Values estimated by a neural network for possibly hypothetical materials (not first-principles results):

- amorphous tin-arsenic-antimony (18 at.% Sn, 45 at.% As and 37 at.% Sb): ML-r²SCAN (remark: a learned potential made the glass) static relative permittivity ε_r 35.1
- amorphous Ti58Zr42 oxide: ML-r²SCAN (remark: a learned potential made the glass) static relative permittivity ε_r 27.6
- amorphous Hf52Zr30Ta13Si5 oxide: ML-r²SCAN (remark: a learned potential made the glass) static relative permittivity ε_r 19.6
- amorphous Al19.2Si11.2Ti3.6Nb2.2O63.8: ML-r²SCAN (remark: a learned potential made the glass) static relative permittivity ε_r 7.9
- amorphous Sn24.1Si4.9Zn3.8Ga2.1O65: ML-r²SCAN (remark: a learned potential made the glass) static relative permittivity ε_r 13.0
- amorphous germanium-silicon-tellurium (35 at.% Ge, 45 at.% Si and 20 at.% Te): ML-r²SCAN (remark: a learned potential made the glass) static relative permittivity ε_r 18.2
- amorphous Al21.4Si9.5P8.7O35N25.3: ML-r²SCAN (remark: a learned potential made the glass) static relative permittivity ε_r 8.0
- amorphous Hf13.3Ti8.7Nb8.1La2.3O67.6: ML-r²SCAN (remark: a learned potential made the glass) static relative permittivity ε_r 22.6
- amorphous Co84La16 oxide: ML-r²SCAN (remark: a learned potential made the glass) static relative permittivity ε_r 16.1
- amorphous Si28.5Al12.8O23.5N35.2: ML-r²SCAN (remark: a learned potential made the glass) static relative permittivity ε_r 8.0
- amorphous Nb17.6Ge12.8O69.6: ML-r²SCAN (remark: a learned potential made the glass) static relative permittivity ε_r 12.8
- amorphous Si20.3Y10.7La7.3O50N11.7: ML-r²SCAN (remark: a learned potential made the glass) static relative permittivity ε_r 13.3
- amorphous Si23.5B4.4Zr3.1Hf3.1O65.9: ML-r²SCAN (remark: a learned potential made the glass) static relative permittivity ε_r 5.21
- amorphous Ta18Al7.9Ti5.7O68.4: ML-r²SCAN (remark: a learned potential made the glass) static relative permittivity ε_r 16.3
- amorphous Ge19Sb17Se46Te18: ML-r²SCAN (remark: a learned potential made the glass) static relative permittivity ε_r 17.5
- amorphous Si56Bi44 oxide: ML-r²SCAN (remark: a learned potential made the glass) static relative permittivity ε_r 11.7
- amorphous Si:H (9 at.% H, 2.144 g/cc): ML-r²SCAN (remark: a learned potential made the glass) static relative permittivity ε_r 14.8
- amorphous ITZO (In:Sn:Zn = 41:33:26): ML-r²SCAN (remark: a learned potential made the glass) static relative permittivity ε_r 15.4
- amorphous Hf94Co6 oxide: ML-r²SCAN (remark: a learned potential made the glass) static relative permittivity ε_r 19.2
- amorphous Hf58Al34Lu8 oxide: ML-r²SCAN (remark: a learned potential made the glass) static relative permittivity ε_r 15.4
- amorphous Ga32.6Mg9.2O58.2: ML-r²SCAN (remark: a learned potential made the glass) static relative permittivity ε_r 10.9
- amorphous Si61Ge20Ti19 oxide: ML-r²SCAN (remark: a learned potential made the glass) static relative permittivity ε_r 5.37
- amorphous Hf18.9Y14.4Sr3.7O63: ML-r²SCAN (remark: a learned potential made the glass) static relative permittivity ε_r 18.3
- amorphous Al21.1Ta13.5O65.4: ML-r²SCAN (remark: a learned potential made the glass) static relative permittivity ε_r 11.8
- amorphous La19Hf15Si2.6O63.5: ML-r²SCAN (remark: a learned potential made the glass) static relative permittivity ε_r 21.3
- amorphous La47.8O13N39.1: ML-r²SCAN (remark: a learned potential made the glass) static relative permittivity ε_r 28.0
- amorphous Si54Mo46 oxynitride with 60% N: ML-r²SCAN (remark: a learned potential made the glass) static relative permittivity ε_r 13.7
- amorphous Nb48Mo43Ge9 oxide: ML-r²SCAN (remark: a learned potential made the glass) static relative permittivity ε_r 16.3
- amorphous Sn20.2Ta5.6Mg5.6Al3.5O65.2: ML-r²SCAN (remark: a learned potential made the glass) static relative permittivity ε_r 14.4
- amorphous Ge15.6Zr8.9W5.4Al1.9O68.2: ML-r²SCAN (remark: a learned potential made the glass) static relative permittivity ε_r 9.7
- amorphous La20.3Si10.3Al3.7Nb2.6O63.1: ML-r²SCAN (remark: a learned potential made the glass) static relative permittivity ε_r 17.1
- amorphous Si49Al36B15 oxide: ML-r²SCAN (remark: a learned potential made the glass) static relative permittivity ε_r 4.84